Machine-learning estimates, not calculations

tetragonal Ga2Te5 (121)/cubic InP (100); surrogate r2SCAN+rVV10; work of separation 0.91 J/m²
rhombohedral RbTbSe2 (10-14)/orthorhombic ScAlN2 (010) [wurtzite (10-10)]; surrogate r2SCAN+rVV10; work of separation 0.88 J/m²
cubic RhSi (111)/WC-type ZrTe (11-20); surrogate r2SCAN+rVV10; work of separation 2.64 J/m²
Pm-3m ScRh3(100) on P42/mnm RuO2(110); surrogate r2SCAN+rVV10; work of separation 3.51 J/m²
L10 MnPt (110)/cubic LaRu2 (111); surrogate r2SCAN+rVV10; work of separation 3.03 J/m²
Pm-3m RuAl(110) on R-3m RbTmO2(10-14); surrogate r2SCAN+rVV10 (remark: this method failed a lab check: work of separation); work of separation 1.13 J/m²
rhombohedral Bi4Se3 (0001)/tetragonal Pd4S (110); surrogate r2SCAN+rVV10; work of separation 2.02 J/m²
Fm-3m Ni(100) on Cmcm CaAg(010); surrogate r2SCAN+rVV10; work of separation 2.64 J/m²
RuAl (110) coating on B-ended NbB2 (0001); surrogate r2SCAN+rVV10 (remark: this method has passed no lab check, and failed one on pairs that react); work of separation 4.31 J/m²
Fm-3m Pb(100) on F-43m CuI(110); surrogate r2SCAN+rVV10 (remark: this method failed a lab check: work of separation); work of separation 0.31 J/m²
orthorhombic Zr3AlN (001)/orthorhombic Li2PdO2 (011); surrogate r2SCAN+rVV10 (remark: this method failed a lab check: work of separation); work of separation 1.93 J/m²
rhombohedral Cs2O (0001)/trigonal CaZn2P2 (0001); surrogate r2SCAN+rVV10; work of separation 0.34 J/m²
tetragonal Mn2Au (001)/hexagonal ZnO (0001)B; surrogate r2SCAN+rVV10 (remark: this method failed a lab check: work of separation); work of separation 2.61 J/m²
hexagonal Ti (10-11)/triclinic HfZrO4 (110) [baddeleyite (110)]; surrogate r2SCAN+rVV10 (remark: this method failed a lab check: work of separation); work of separation 2.7 J/m²
pyrite-type PdAs2 (111)/hexagonal LaCu2 (0001); surrogate r2SCAN+rVV10; work of separation 3.12 J/m²
α-MoB (001)/hexagonal GaS (0001); surrogate r2SCAN+rVV10 (remark: this method failed a lab check: work of separation); work of separation 0.8 J/m²
rhombohedral NaTmS2 (10-14)/tetragonal CuGaS2 (110); surrogate r2SCAN+rVV10; work of separation 0.69 J/m²
Fm-3m ThSe(100) on R-3m CuFeO2(01-12); surrogate r2SCAN+rVV10 (remark: this method failed a lab check: work of separation); work of separation 1.69 J/m²
orthorhombic Ta5B6 (010)/orthorhombic PdSi (101); surrogate r2SCAN+rVV10; work of separation 3.8 J/m²
P63/mmc V2AlC(0001) on Cmcm ZrSi2(001); surrogate r2SCAN+rVV10; work of separation 4.27 J/m²
fcc Rh (100)/orthorhombic Li2PdO2 (011); surrogate r2SCAN+rVV10 (remark: this method failed a lab check: work of separation); work of separation 1.28 J/m²
orthorhombic Ag2SO4 (011)/cubic CdS (110); surrogate r2SCAN+rVV10; work of separation 0.94 J/m²
Fm-3m PbS(100) on Ibam Ba2ZnAs2(010); surrogate r2SCAN+rVV10; work of separation 0.75 J/m²
Rh (001) coating on MoN (0001); surrogate r2SCAN+rVV10 (remark: this method has passed no lab check, and failed one on pairs that react); work of separation 3.88 J/m²